Crystal & Space group & System & Theory & Remark & Result \\
\hline
a-Al0.83Si0.09Sr0.08O1.505 & - & - & ML-r²SCAN & a learned potential made the glass & total dielectric constant (electronic + ionic) 8.4 \\
Y2SiI2 & P-3m1 & at 300 K & ML-r²SCAN+rVV10 & - & lattice thermal conductivity without isotope scattering 5.6 W/(m K) \\
film of Pd (001) on TiO2-terminated cubic perovskite-type BaTiO3 (001) & - & - & ML-r²SCAN+rVV10 & this method failed a lab check & ideal work of separation (W_sep) 1.60 J/m² \\
Pd2Hf2Zn & Immm & - & ML-r²SCAN & - & predicted band-gap energy 0.00 eV \\
monolayer h-BN on ZrC(100) & - & - & ML-r²SCAN+rVV10 with HSE06 band edges & this method failed a lab check & ΦBn 2.40 eV \\
Cs2ThAs4Pd6Se19 & P-3m1 & - & ML-r²SCAN+rVV10 & without LO-TO splitting & ω_max(Γ) 306 cm⁻¹ \\
Sn2Mn3O8 & C2/m & - & ML-r²SCAN+U and HSE06 & - & static dielectric constant ε0 12.0 \\
CsKWO4·2H2O (101) surface & P212121 & from the bulk band edges & ML-r²SCAN & - & ionization potential (IP) 6.34 eV \\
a-Sc0.7Si0.3OxNy (N/(N+O) = 0.19) & - & - & ML-r²SCAN+rVV10 & a learned potential made the glass & formation energy per atom -3.14 eV/atom \\
LiAs4O10 & P21/c & - & ML-r²SCAN & - & B0 130 GPa \\
Sr6Mn5O15 & R32 & - & ML-r²SCAN+U & - & predicted band-gap energy 1.79 eV \\
BeTi2O5 & C2 & beryllium vacancy hopping, ion charge: 2, path: the easiest & ML-HSE06 on a learned potential's paths & - & diffusion barrier 1.41 eV \\